Surrogate-model predictions

Within estimated r²SCAN+rVV10, NdMg2(111) [Fd-3m] deposited on RbO(001) [Immm] (remark: this method failed a lab check: work of separation) is found to have an interface separation energy of 0.3 J m-2. Within estimated r²SCAN+rVV10, Fd-3m LaMg2(100) on P4/nmm AgLaOS(102) (remark: this method failed a lab check: work of separation) is found to have an interface separation energy of 1.8 J m-2. Within estimated r²SCAN+rVV10, MoN(10-10) [P63mc] deposited on AlAs(110) [F-43m] (remark: this method failed a lab check: work of separation) is found to have an interface separation energy of 2.3 J m-2. Within estimated r²SCAN+rVV10, P63/mmc Ti2GaC(0001) on Fm-3m NbN(100) is found to have an interface separation energy of 3.7 J m-2. Within estimated r²SCAN+rVV10, Fm-3m Rb2PtCl6(110) on Amm2 BaTiO3(010) is found to have an interface separation energy of 0.3 J m-2. Within estimated r²SCAN+rVV10, anti-anatase-structured Mo2N(001) with a K(110) overlayer (remark: this method has passed no lab check, and failed one on pairs that react) is found to have a work of interfacial separation per unit area of 0.8 J m-2. PdCu3(111) [Pm-3m] deposited on Ni(100) [Fm-3m] was studied in estimated r²SCAN+rVV10, where its interface separation energy equals 3.8 J m-2. Within estimated r²SCAN+rVV10, PtGe(001) [Pnma] deposited on NdRhO3(001) [Pnma] (remark: this method failed a lab check: work of separation) is found to have an interface separation energy of 2.1 J m-2. Within estimated r²SCAN+rVV10, Ni2B(110) [I4/mcm] deposited on TaO2(110) [P42/mnm] is found to have an interface separation energy of 2.3 J m-2. SrGa4(101) [I4/mmm] deposited on MgGeAs2(100) [I-42d] was studied in estimated r²SCAN+rVV10 (remark: this method failed a lab check: work of separation), where its interface separation energy equals 1.4 J m-2. Within estimated r²SCAN+rVV10, Sr2Nb5O9(001) [P4/mmm] deposited on ErSb(100) [Fm-3m] is found to have an interface separation energy of 1.7 J m-2. Within estimated r²SCAN+rVV10, P42/mnm CoGa3(001) on Cmce Ba5Sb4(201) (remark: this method failed a lab check: work of separation) is found to have an interface separation energy of 1.7 J m-2. Within estimated r²SCAN+rVV10, Pmn21 TaIrTe4(001) on Cmcm Hf3AlN(001) is found to have an interface separation energy of 1.5 J m-2. Within estimated r²SCAN+rVV10, Sn(100) [I41/amd] deposited on MoN(10-10) [P63mc] is found to have an interface separation energy of 1.5 J m-2. Within estimated r²SCAN+rVV10, NdZn(100) [Pm-3m] deposited on CrO2(100) [P42/mnm] is found to have an interface separation energy of 3.8 J m-2. Within estimated r²SCAN+rVV10, NbRuSb(110) [F-43m] deposited on BaZrO3(110) [Pm-3m] is found to have an interface separation energy of 2.1 J m-2. Within estimated r²SCAN+rVV10, IrO2(110) [P42/mnm] deposited on CsF(100) [Fm-3m] (remark: this method failed a lab check: work of separation) is found to have an interface separation energy of 0.8 J m-2. Within estimated r²SCAN+rVV10, orthorhombic perovskite-structured CaTiO3(100) with a Mo(110) overlayer (remark: this method failed a lab check: a work of adhesion's change between two substrates) is found to have a work of interfacial separation per unit area of 2 J m-2. Within estimated r²SCAN+rVV10, I4/mmm TiH2(101) on C2/c Ta2O5(100) (remark: this method failed a lab check: work of separation) is found to have an interface separation energy of 1.6 J m-2. BaCl2(001) [Pnma] deposited on BN(110) [F-43m] was studied in estimated r²SCAN+rVV10, where its interface separation energy equals 0.3 J m-2. Pm-3m BaZrO3(100) on I-42d CdSiAs2(101) was studied in estimated r²SCAN+rVV10, where its interface separation energy equals 0.5 J m-2. Within estimated r²SCAN+rVV10, Mg-terminated aluminium diboride-structured MgB2(0001) with a Cu(001) overlayer (remark: this method has passed no lab check, and failed one on pairs that react) is found to have a work of interfacial separation per unit area of 2.9 J m-2. P63/mmc Ru(0001) on Pm-3m ThTe(111) was studied in estimated r²SCAN+rVV10, where its interface separation energy equals 3.4 J m-2. Mn5Ge3(10-10) [P63/mcm] deposited on Zr3Al3C5(0001) [P63/mmc] was studied in estimated r²SCAN+rVV10, where its interface separation energy equals 2.2 J m-2. Li2Se(111) [Fm-3m] deposited on BaCu2Se2(100) [Pnma] was studied in estimated r²SCAN+rVV10, where its interface separation energy equals 0.9 J m-2. Within estimated r²SCAN+rVV10, ScRh3(110) [Pm-3m] deposited on Na2S(110) [Fm-3m] (remark: this method failed a lab check: work of separation) is found to have an interface separation energy of 1.3 J m-2. Ru5Si3(110) [Pbam] deposited on Ge2As2Te5(0001) [P-3m1] was studied in estimated r²SCAN+rVV10 (remark: this method failed a lab check: work of separation), where its interface separation energy equals 2.1 J m-2. AgCoO2(10-10) [P63/mmc] deposited on AlAs(110) [F-43m] was studied in estimated r²SCAN+rVV10, where its interface separation energy equals 1.3 J m-2. Within estimated r²SCAN+rVV10, MgBr2(0001) [P-3m1] deposited on BP(111)B [F-43m] is found to have an interface separation energy of 0.2 J m-2. Within estimated r²SCAN+rVV10, Nb2AlC(0001) [P63/mmc] deposited on IrO2(110) [P42/mnm] is found to have an interface separation energy of 5.1 J m-2. Within estimated r²SCAN+rVV10, ZrTe3(001) [P21/m] deposited on VIr3(100) [Pm-3m] is found to have an interface separation energy of 2.3 J m-2. IrGe4(0001) [P3121] deposited on Pt2Ge3(100) [Pnma] was studied in estimated r²SCAN+rVV10, where its interface separation energy equals 2.7 J m-2.